## U$_{2}$P$_{3}$Se(100) [#51]
ML-r²SCAN+rVV10 results
work function Φ: 4.52 eV

## silver pyrotungstate [#2], N-for-O substitution
ML-HSE results
remark: further charges may be stable
E(−1/0) - E$_{VBM}$: 0.76 eV

## melt-quenched amorphous Si$_{0.76}$Ti$_{0.24}$O$_{x}$
ML-r²SCAN+rVV10 results
remark: a learned potential made the glass
mass density ρ$_{m}$: 2.45 g/cm^3

## La$_{8}$MnAg$_{4}$ [#166]
ML-r²SCAN results
bulk elastic modulus: 34.8 GPa

## Zn$_{5}$Si$_{2}$O$_{8}$F$_{2}$ [#14]
ML-r²SCAN results
remark: without LO-TO splitting
highest Γ-point phonon frequency: 1018 1/cm

## AlSn$_{26}$Te$_{27}$ [#225]
ML-HSEsol results
heat of formation: -0.27 eV atom⁻¹

## Ia-3 lutetium oxide (110) grown on R-3m cadmium chloride (0001)
ML-r²SCAN+rVV10 with HSE06 band edges results
valence band discontinuity ΔE$_{v}$ (positive if higher in Lu$_{2}$O$_{3}$): 2.90 eV

## Y$_{6}$IrO$_{5}$ [#12]
ML-r²SCAN results
ρ(300 K): 102 μΩ cm

## Be$_{5}$Te$_{4}$Se [#82], N-for-Se substitution
ML-r²SCAN+rVV10 with HSE06 band edges results
remark: further charges may be stable
E(0/+1) - E$_{VBM}$: 0.01 eV

## In(101) on Y2O3(110) (bixbyite structure)
ML-r²SCAN+rVV10 results
remark: this method failed a lab check
ideal work of separation (W$_{sep}$): 0.88 J m⁻²

## melt-quenched amorphous silicon lutetium boron oxynitride (Lu/(Si+Lu+B) = 0.39, B/(Si+Lu+B) = 0.18, N/(N+O) = 0.48)
ML-r²SCAN results
remark: a learned potential made the glass
static relative permittivity: 10.8

## barium tetragermanate [#150], interstitial H, in the growth that favours it most
ML-r²SCAN with HSE06 band edges results
remark: further charges may be stable
defect formation energy E^f for a mid-gap Fermi level: 0.14 eV

## amorphous Si52Y34Mg14 oxide
an ML model of a learned potential results
ρ$_{mass}$: 3.47 g/cm^3

## melt-quenched amorphous Ti$_{0.56}$Nb$_{0.23}$Si$_{0.21}$O$_{2.12}$
ML-r²SCAN with HSE06's shift results
remark: a learned potential made the glass; this method failed a lab check
predicted optical band gap E$_{g}$ from the Tauc plot: 4.20 eV

## Ca$_{2}$IrCu$_{3}$Sn$_{4}$ [#115]
ML-r²SCAN results
shear modulus G: 21.9 GPa

## Co$_{2}$Sn$_{2}$Rh$_{3}$(211) [#25]
ML-r²SCAN results
meta-GGA (r2SCAN) adsorption energy for *O: 0.15 eV

## Li$_{3}$MnSbO$_{6}$ [#5]
ML-r²SCAN+U results
electron effective mass: 5.7 m0

## Pd(001) on MoB2(01−12) (rhombohedral MoB2 structure)
ML-r²SCAN+rVV10 results
remark: this method failed a lab check
ideal work of separation (W$_{sep}$): 4.15 J m⁻²

## Zr$_{15}$V$_{2}$W$_{31}$O$_{128}$ [#146], neutral Zr monovacancy, Zr-rich
ML-r²SCAN results
defect formation enthalpy ΔH$_{f}$: 14.98 eV

## C$_{4}$H$_{4}$AgF$_{4}$N$_{2}$NbO [#64]
ML-r²SCAN+rVV10 results
hole mass: 2.43 m0

## CsThBS4 [P21/m]
ML-r²SCAN+rVV10 results
remark: without LO-TO splitting
highest Γ-point phonon frequency: 652 1/cm

## Cr3CBi [P4/mbm]
ML-r²SCAN results
Drude plasma energy ħΩ_p: 2.26 eV

## SmGa2Bi [P4/mmm]
ML-r²SCAN+rVV10 results
remark: 4f levels left out
predicted energy gap: 0.00 eV

## Cs$_{2}$S$_{2}$O$_{5}$ [#11]
ML-r²SCAN+U and HSE06 results
ε(0): 6.00